Surrogate-model predictions

| compound | method | remark | work of separation [J/m²] |
|---|---|---|---|
| cubic SiC2N4(110) covered by orthorhombic Nb5B6(010) | estimated r²SCAN+rVV10 | this method failed a lab check: work of separation | 2.07 |